Machine-learning estimates, not calculations

Q: What does ML-predicted r2SCAN+rVV10 give for LaOCl(001) [P4/nmm] with a V(110) [Im-3m] overlayer (remark: this method failed a lab check: work of separation)?
A: The work of separation is 0.88 J/m².

Q: What does ML-predicted r2SCAN+rVV10 give for Ag(100) [Fm-3m] with a HfGe2(001) [Cmcm] overlayer?
A: The work of separation is 1.93 J/m².

Task: estimate the ML-predicted r2SCAN+rVV10 result for Pb(111) on NiSi2(110) (fluorite structure) (remark: this method has passed no lab check, and failed one on pairs that react).
Answer: work of separation 1.21 J/m²

Q: What does ML-predicted r2SCAN+rVV10 give for XeF2(101) [I4/mmm] with an YSi2(001) [I4_1/amd] overlayer (remark: this method failed a lab check: work of separation)?
A: The work of separation is 2.79 J/m².

Q: What does ML-predicted r2SCAN+rVV10 give for BiVO4(11-1) [C2/c] with an YB2(10-11) [P6/mmm] overlayer (remark: this method failed a lab check: work of separation)?
A: The work of separation is 2.51 J/m².

Task: estimate the ML-predicted r2SCAN+rVV10 result for RbBr(100) [Fm-3m] with a TmAu(100) [Pm-3m] overlayer (remark: this method failed a lab check: work of separation).
Answer: work of separation 0.54 J/m²

Task: estimate the ML-predicted r2SCAN+rVV10 result for Pm-3m Ti3AlC(100) on Pa-3 PdAs2(110).
Answer: work of separation 2.77 J/m²

Q: What does ML-predicted r2SCAN+rVV10 give for W2C(111) [Pbcn] with a TaP(103) [I4_1md] overlayer?
A: The work of separation is 3.32 J/m².

Q: What does ML-predicted r2SCAN+rVV10 give for AlP(110) [F-43m] with an AlSb(110) [F-43m] overlayer?
A: The work of separation is 0.86 J/m².

Q: What does ML-predicted r2SCAN+rVV10 give for Nb(111) [Im-3m] with a Na(110) [Im-3m] overlayer?
A: The work of separation is 1.28 J/m².

Q: What does ML-predicted r2SCAN+rVV10 give for HfSiO4(101) [I4_1/amd] with an YIr2(111) [Fd-3m] overlayer (remark: this method failed a lab check: work of separation)?
A: The work of separation is 2.13 J/m².

Task: estimate the ML-predicted r2SCAN+rVV10 result for R3c BiAlO3(11-20) on Pnma LaGaO3(100).
Answer: work of separation 3.05 J/m²

Q: What does ML-predicted r2SCAN+rVV10 give for Sb2Se3(101) [Pnma] with a FeCo(110) [Pm-3m] overlayer (remark: this method failed a lab check: work of separation)?
A: The work of separation is 2.21 J/m².

Task: estimate the ML-predicted r2SCAN+rVV10 result for CaCd2Sb2(10-11) [P-3m1] with a CuI(10-10) [P6_3mc] overlayer.
Answer: work of separation 0.41 J/m²

Task: estimate the ML-predicted r2SCAN+rVV10 result for BaS3(100) [P-42_1m] with a PtSi(101) [Pnma] overlayer (remark: this method failed a lab check: work of separation).
Answer: work of separation 1.04 J/m²

Task: estimate the ML-predicted r2SCAN+rVV10 result for Nb2Se9(001) [P-1] with a ScSb(100) [Fm-3m] overlayer (remark: this method failed a lab check: work of separation).
Answer: work of separation 0.59 J/m²